{"compound": "ScIn3", "space_group": "Pm-3m", "system": "neutral In vacancy, In-rich limit", "method": "ML-r²SCAN", "defect formation energy [eV]": 0.37}
{"compound": "LiMoO2", "space_group": "P63mc", "system": "diffusion of interstitial Li, ion charge: 3, path: the easiest", "method": "ML-r2SCAN+U on a learned potential's paths", "migration barrier [eV]": 0.31}
{"compound": "SmYGa2", "space_group": "P21/m", "method": "ML-r²SCAN", "energy of formation [eV/atom]": -0.74}
{"compound": "Ca4Ga5As", "space_group": "P3m1", "method": "ML-r²SCAN", "predicted band gap [eV]": 0.00}
{"compound": "Sr2TeH2", "space_group": "P-1", "method": "ML-r2SCAN+rVV10", "hole mass [m_e]": 0.79}
{"compound": "Sr3Ag8Al3", "space_group": "Fmmm", "method": "ML-r²SCAN", "predicted band gap [eV]": 0.00}
{"compound": "4H-SiC channel with an a-Hf0.9Sr0.1O1.9 dielectric", "method": "ML-r2SCAN with hybrid band edges", "remark": "a learned potential made the glass; this method failed a lab check", "electron barrier [eV]": 0.83}
{"compound": "HfLuSbC", "space_group": "P63mc", "method": "ML-r²SCAN", "shear modulus [GPa]": 63}
{"compound": "ZrCr2/β-Ga2O3(100) interface", "method": "ML-r²SCAN", "interface energy [J/m²]": -2.44}
{"compound": "RbCuBeTe2", "space_group": "P42/mmc", "method": "ML-r2SCAN and r2SCAN+rVV10", "static permittivity": 9.7}
{"compound": "B in Al at 650 K", "method": "ML-r²SCAN", "free energy of segregation to grain boundaries [eV]": -0.80}
{"compound": "LaCo2Zn3", "space_group": "Imma", "method": "ML-r²SCAN", "predicted band gap [eV]": 0.00}
{"compound": "amorphous titanium silicon tantalum oxide (Ti0.66Si0.23Ta0.11O2.055)", "method": "ML-r2SCAN+rVV10", "remark": "a learned potential made the glass", "density [g/cm³]": 3.98}
{"compound": "amorphous strontium gallium germanium oxide (Sr0.44Ga0.38Ge0.18O1.37)", "method": "ML-r²SCAN", "remark": "a learned potential made the glass", "static dielectric constant": 11.4}
{"compound": "CsLaO2", "space_group": "I-42d", "method": "ML-r²SCAN", "hole mass [m_e]": 2.67}
{"compound": "Ba3Co3Sb2C2O15", "space_group": "P-3m1", "system": "calculated at 300 K", "method": "ML-r2SCAN+U", "isotopically pure lattice thermal conductivity [W/(m K)]": 1.84}
{"compound": "α-FeSi2/InAlAs2(001) interface", "method": "ML-r²SCAN", "interface energy [J/m²]": 1.87}
{"compound": "CaPtGa", "space_group": "Pnma", "system": "(101) surface", "method": "ML-r²SCAN", "adsorption energy of H by r2SCAN [eV]": -0.38}
{"compound": "CrSbBr6", "space_group": "C2", "method": "ML-HSE", "predicted band gap [eV]": 2.13}
{"compound": "InTa3S6", "space_group": "P-62m", "method": "ML-GGA-PBEsol", "shear modulus [GPa]": 27.9}
{"compound": "CuAu(101) on LaInO3(001) (orthorhombic perovskite structure)", "method": "ML-r2SCAN+rVV10 with HSE06 band edges", "electron barrier [eV]": 1.90}
{"compound": "K3Ba2SbO6", "space_group": "C2/m", "method": "ML-DD-r2SCANH with spin-orbit coupling", "predicted band gap [eV]": 5.16}
{"compound": "ScAl(BO3)2", "space_group": "R32", "system": "neutral O vacancy, O-rich limit", "method": "ML-r²SCAN", "defect formation energy [eV]": 6.88}
{"compound": "Y2Ag3MgTe6", "space_group": "C2/m", "method": "ML-r²SCAN", "plasma frequency [eV]": 2.10}